Surrogate-model predictions

| Crystal | Functional | Remark | Work of separation [J/m²] |
|---|---|---|---|
| PtCoO₂(011̄2)/TlAsS₂(001) interface | ML-estimated r2SCAN+rVV10 | this method failed a lab check: work of separation | 0.9 |
| VIr₃(100)/RuP₂(101) interface | ML-estimated r2SCAN+rVV10 | this method failed a lab check: work of separation | 4.6 |
| δ-NbN(100)/cubic SrZrO₃(100) interface | ML-estimated r2SCAN+rVV10 | this method failed a lab check: work of separation | 1.3 |
| Sn(100)/V₂AlC(101̄0) interface | ML-estimated r2SCAN+rVV10 | - | 1.7 |
| P4/mcc NbTe4(100) on Fm-3m Rh(110) | ML-estimated r2SCAN+rVV10 | - | 2.4 |
| Pb(001)/Y-terminated aluminium diboride-structured YB₂(112̄1) | ML-estimated r2SCAN+rVV10 | this method has passed no lab check, and failed one on pairs that react | 1.5 |
| P63/mmc Ru(10-11) on Fm-3m Rb2O(110) | ML-estimated r2SCAN+rVV10 | this method failed a lab check: work of separation | 1.6 |
| I4/mmm NbPd3(001) on P63/mmc Pt2Si3(0001) | ML-estimated r2SCAN+rVV10 | - | 3.7 |